* Sr2Si2NO8 [P-1]: ML-DFT-r2SCAN (remark: without LO-TO splitting) highest zone-center phonon 1403 cm⁻¹
* SbSiTi [P4/nmm, #129]: ML-optB86b-vdW formation energy -0.51 eV per atom